Estimates, from a fitted model

Each compound, then its ML-estimated bandgap [eV]
VCoH₂S₅ | 1.34
Ba₀.₇Ca₀.₃ZnSO | 3.77
Y₀.₅₇VGa₀.₄₃O₄ | 3.16
Y₃AlS₆ | 3.09
Sc₄Si₃Te₃Se₁₈ | 1.44
NaCrSe₂O₆ | 3.04
MgGe₂O₅ | 5.11
KTlO₂ (R3̄m, No. 166) | 2.48
Al₀.₉₅Ga₀.₀₅P | 2.49
Ba₄Nd₂Ni₂O₉ | 2.20
DyAl₃S₆ | 2.90
Li2O3Se | 5.27
Ta₁.₈Nb₀.₂MgO₆ (P4₂/mnm, No. 136) | 4.11
Ca3Dy2P4S16 | 2.98
SrHo₂FeO₅ | 2.02
DyLi₀.₁Ag₀.₉Te₂ | 1.20